Machine-learning estimates, not calculations

Formula & Theory & Remark & W$_{sep}$ [J/m²] \\
\hline
Sr(111) on Ni$_{2}$Si(100) & ML-r²SCAN+rVV10 & this method has passed no lab check, and failed one on pairs that react & 2.5 \\
In(101) [I4/mmm] on GaN(0001)B [P6$_{3}$mc] & ML-r²SCAN+rVV10 & this method failed a lab check: work of separation & 2.4 \\